Compound & Functional & Remark & Work of separation [J/m²] \\
\hline
CuPd(110)/diamond-type C(110) stack & ML-r²SCAN+rVV10 & this method failed a lab check & 3.78 \\
Fe(110) on LiTaO3(10−10) (lithium niobate structure) & ML-r²SCAN+rVV10 & this method failed a lab check & 1.58 \\